{"formula": "Ge2TeSe", "sg": "R-3m", "xc": "ML-HSE06+D3", "estimated band gap [eV]": 0.3}
{"formula": "a-Si–Sr–Sc–O (25.3 at.% Si, 8.8 at.% Sr, 2.6 at.% Sc and 63.3 at.% O)", "xc": "ML-r2SCAN", "remark": "a learned potential made the glass", "estimated gap with tail states [eV]": 4.4}
{"formula": "ZnSnS", "sg": "No. 164", "xc": "ML-r²SCAN+rVV10", "plasma frequency [eV]": 2.3}
{"formula": "a-In–Mg–Ta–O (23.3 at.% In, 11.7 at.% Mg, 5.2 at.% Ta and 59.8 at.% O)", "xc": "ML-r²SCAN+rVV10", "remark": "a learned potential made the glass", "density [g/cm³]": 6.4}
{"formula": "junction between Ca0.5Pb0.5Zr0.75Sn0.25O3 and KTaO3 grown on LSAT(001)", "xc": "an ML model of a dielectric-dependent hybrid+SOC", "remark": "this method failed a lab check", "hole barrier from the first layer into the second [eV]": 1.4}
{"formula": "Mn4AsH3O9", "sg": "No. 166", "xc": "ML-r2SCAN", "energy of formation [eV per atom]": -1.7}
{"formula": "La4Si7", "sg": "No. 11", "xc": "ML-r2SCAN", "estimated band gap [eV]": 0.0}
{"formula": "In0.5Ga0.5As/MgS0.8125Se0.125Te0.0625 on Si0.75Ge0.25(001)", "xc": "ML-HSE06+SOC", "remark": "this method failed a lab check", "hole barrier from the first layer into the second [eV]": 1.8}
{"formula": "CaSc2Te4", "sg": "No. 62", "case": "(101) facet, from the bulk band edges", "xc": "ML-r2SCAN", "ionization potential [eV]": 5.3}
{"formula": "La2KCuO2Te2", "sg": "No. 115", "xc": "ML-r2SCAN", "remark": "without LO-TO splitting", "top optical phonon [cm⁻¹]": 419}
{"formula": "Nb4SnO12", "sg": "C2/m", "xc": "ML-r2SCAN", "energy of formation [eV per atom]": -2.7}
{"formula": "C14H19N3", "sg": "No. 4", "case": "(010) facet", "xc": "ML-r²SCAN+rVV10", "surface energy [J/m²]": 0.1}